Estimated by a model fitted to DFT

Compound & Symmetry & System & Functional & Result \\
\hline
α-quartz GeO2 & - & one Co atom in an interstitial position and O at an interstitial site side by side & ML-estimated HSE06 & complex binding energy for total charge +1 1.23 eV \\
zinc-blende InP & - & first-neighbour pair formed by one Zn atom in place of a host In atom and substitutional Te on the P site & ML-predicted HSE06 & binding energy of the neutral pair 1.91 eV \\
bixbyite In2O3 & - & substitutional As on the In sublattice paired with a Ga atom occupying an In site & estimated HSE06 & binding energy (positive if they attract) (Fermi level at mid-gap) 0.17 eV \\
C-type Y2O3 & - & As_O-N_i pair & ML-HSE06 & fixed-charge binding energy (q = -3) -0.24 eV \\
monoclinic HfO2 & - & S on O's site next to interstitial Na & ML-HSE06 & binding energy at E_F = the conduction band's bottom 0.4 eV \\
fluorite CaF2 & - & Sn atom occupying a Ca site next to a Ca vacancy & ML-estimated HSE06 & binding energy in the neutral charge state 8.78 eV \\
rutile (TiO2) & - & Zr_Ti-K_i complex & surrogate HSE06 & binding energy (positive if they attract) (Fermi level at mid-gap) -0.07 eV \\
HfZrO4 & Pc & nearest-neighbour pair of a vacancy on the Hf sublattice and Mg at a site normally held by Zr, an ordered alloy & ML-estimated HSE06 & energy released by the reaction Mg_Zr(-2) + v_Hf(-1) → Mg_Zr–v_Hf(-3) 0.22 eV \\